A fitted model's guesses for known or invented materials:

Calculations on Sr<sub>7</sub>Br<sub>2</sub>F<sub>12</sub> (P-6, No. 174) with ML-DFT-r2SCAN yield a frequency of the highest longitudinal optical (LO) mode at the Γ point of 394 cm⁻¹.
Calculations on Sr6As3N (R-3) with ML-r2SCAN+rVV10 yield a frequency of the highest longitudinal optical (LO) mode at the Γ point of 356 cm⁻¹.
With ML-r2SCAN+rVV10, we obtain for Y$_{2}$MnGa$_{2}$Se$_{6}$O (Cm, monoclinic) a frequency of the highest longitudinal optical (LO) mode at the Γ point of 512 cm⁻¹.
Calculations on ordered AlSi<sub>0.25</sub>Ge<sub>0.75</sub>BrN<sub>3</sub> (P2<sub>1</sub>, No. 4) with ML-DFT-r2SCAN yield a frequency of the highest longitudinal optical (LO) mode at the Γ point of 1120 cm⁻¹.
Calculations on Cs<sub>2</sub>TeCl<sub>6</sub> (Fm-3m, No. 225) with ML-r2SCAN+rVV10 yield a frequency of the highest longitudinal optical (LO) mode at the Γ point of 298 cm⁻¹.
With ML-DFT-r2SCAN, we obtain for Na4PtAuAs2 (C2/m) a frequency of the highest longitudinal optical (LO) mode at the Γ point of 258 cm⁻¹.
Calculations on InScO<sub>3</sub> (R-3, No. 148) with ML-DFT-r2SCAN yield a frequency of the highest longitudinal optical (LO) mode at the Γ point of 673 cm⁻¹.
Calculations on BiCa<sub>2</sub>H (P4/nmm, No. 129) with ML-DFT-r2SCAN yield a frequency of the highest longitudinal optical (LO) mode at the Γ point of 1019 cm⁻¹.
Calculations on MgAl<sub>6</sub>S<sub>4</sub>O<sub>28</sub>H<sub>12</sub> (R-3m, No. 166) with ML-r2SCAN+rVV10 yield a frequency of the highest longitudinal optical (LO) mode at the Γ point of 3778 cm⁻¹.
With ML-r2SCAN+rVV10, we obtain for Mg2Sn2AsSb3 (C2) a frequency of the highest longitudinal optical (LO) mode at the Γ point of 285 cm⁻¹.
With ML-r2SCAN+rVV10, we obtain for Ge<sub>4</sub>SbSe<sub>2</sub>I<sub>9</sub>Br (P2<sub>1</sub>, No. 4) a frequency of the highest longitudinal optical (LO) mode at the Γ point of 231 cm⁻¹.
Calculations on BGa<sub>3</sub>N<sub>4</sub> (Cm, No. 8) with ML-DFT-r2SCAN yield a frequency of the highest longitudinal optical (LO) mode at the Γ point of 947 cm⁻¹.
Calculations on SrCu<sub>3</sub>P<sub>4</sub>O<sub>14</sub> (P2<sub>1</sub>/c, No. 14) with ML-DFT-r2SCAN yield a frequency of the highest longitudinal optical (LO) mode at the Γ point of 1231 cm⁻¹.
With ML-r2SCAN+rVV10, we obtain for Rb<sub>2</sub>SeBr<sub>4</sub> (I4/mmm, No. 139) a frequency of the highest longitudinal optical (LO) mode at the Γ point of 214 cm⁻¹.
Calculations on K<sub>3</sub>GeF<sub>7</sub> (P4/mbm, No. 127) with ML-DFT-r2SCAN yield a frequency of the highest longitudinal optical (LO) mode at the Γ point of 644 cm⁻¹.
With ML-r2SCAN+rVV10, we obtain for SnErFrS<sub>4</sub> (P-1, No. 2) a frequency of the highest longitudinal optical (LO) mode at the Γ point of 385 cm⁻¹.